ML-r²SCAN+rVV10 gives a LiPd(10-10) [P-6m2]/KBr(100) [Fm-3m] junction (remark: this method failed a lab check) a work of separation of 0.5 J/m².

ML-r²SCAN+rVV10 gives a Sr₂ZnN₂(001) [I4/mmm]/CaZrO₃(100) [Pm-3m] junction, lattice match 2 (remark: this method failed a lab check) a work of separation of 1.7 J/m².

ML-r²SCAN+rVV10 gives a Zr₃GeO₈(001) [I-42m]/InTaO₄(110) [P2/c] junction (remark: this method failed a lab check) a work of separation of 2.1 J/m².

ML-r²SCAN+rVV10 predicts that a PbSe(110) [Fm-3m]/Al(100) [Fm-3m] junction (remark: this method failed a lab check) has a work of separation of 0.9 J/m².

ML-r²SCAN+rVV10 gives an AlAsO₄(0001) [P3₁21]/BN(0001) [P6₃/mmc] junction (remark: this method failed a lab check) a work of separation of 0.3 J/m².

ML-r²SCAN+rVV10 predicts that a ScS(100) [Fm-3m]/Pd(100) [Fm-3m] junction, lattice match 3 (remark: this method failed a lab check) has a work of separation of 2.9 J/m².

ML-r²SCAN+rVV10 gives an Au(100) [Fm-3m]/SrBi₂Ta₂O₉(110) [Cmc2₁] junction (remark: this method failed a lab check) a work of separation of 0.7 J/m².

ML-r²SCAN+rVV10 predicts that P21/m Ir4Si5(100) on P-421m BaS3(001) (remark: this method failed a lab check) has a work of separation of 1.8 J/m².

ML-r²SCAN+rVV10 predicts that a SrPd₅(11-21) [P6/mmm]/PbTiO₃(100) [Pm-3m] junction (remark: this method failed a lab check) has a work of separation of 1.6 J/m².

ML-r²SCAN+rVV10 predicts that a Mn₃Ga(112) [I4/mmm]/SiO₂(01-11) [P3₂21] junction (remark: this method failed a lab check) has a work of separation of 1.4 J/m².

ML-r²SCAN+rVV10 predicts that a BeTe(100) [F-43m]/WSe₂(0001) [P6₃/mmc] junction (remark: this method failed a lab check) has a work of separation of 0.3 J/m².

ML-r²SCAN+rVV10 gives Fm-3m SrO(100) on R3c BiFeO3(11-20) (remark: this method failed a lab check) a work of separation of 1.1 J/m².

ML-r²SCAN+rVV10 gives a NiSb₂(010) [Pnnm]/HfO₂(110) [Fm-3m] junction (remark: this method failed a lab check) a work of separation of 0.7 J/m².

ML-r²SCAN+rVV10 predicts that a SrAgP(10-12) [P6₃/mmc]/YCuO₂(10-10) [P6₃/mmc] junction (remark: this method failed a lab check) has a work of separation of 0.9 J/m².

ML-r²SCAN+rVV10 predicts that a NaYS₂(10-14) [R-3m]/Cu₃TaSe₄(100) [P-43m] junction (remark: this method failed a lab check) has a work of separation of 0.9 J/m².

ML-r²SCAN+rVV10 predicts that an Y₂C(0001) [R-3m]/CdO(100) [Fm-3m] junction (remark: this method failed a lab check) has a work of separation of 3.3 J/m².

ML-r²SCAN+rVV10 gives a Co₂AlSi₂(0001) [P-3m1]/Ti(0001) [P6₃/mmc] junction, lattice match 3 (remark: this method failed a lab check) a work of separation of 4.4 J/m².

ML-r²SCAN+rVV10 predicts that Pm-3m LaMg(111) on P4/nmm InBi(001) (remark: this method failed a lab check) has a work of separation of 2.0 J/m².

ML-r²SCAN+rVV10 predicts that a TiRe(111) [Pm-3m]/Si(110) [Fd-3m] junction, lattice match 2 (remark: this method failed a lab check) has a work of separation of 4.6 J/m².

ML-r²SCAN+rVV10 predicts that a TaVO₅(101) [Pnma]/CaS(100) [Fm-3m] junction (remark: this method failed a lab check) has a work of separation of 0.5 J/m².

ML-r²SCAN+rVV10 gives a BeO(0001)B [P6₃mc]/BaSb₂O₆(10-11) [P-31m] junction (remark: this method failed a lab check) a work of separation of 1.5 J/m².

ML-r²SCAN+rVV10 gives an AlGa₃N₄(010) [Cm] [wurtzite (11-20)]/Rb₂PbCl₆(100) [Fm-3m] junction (remark: this method failed a lab check) a work of separation of 0.3 J/m².

ML-r²SCAN+rVV10 gives Pnnm InS(100) on Pnnm PtO2(010) (remark: this method failed a lab check) a work of separation of 1.5 J/m².

ML-r²SCAN+rVV10 predicts that an Ag(100) [Fm-3m]/MgMoN₂(10-12) [P6₃/mmc] junction (remark: this method failed a lab check) has a work of separation of 1.7 J/m².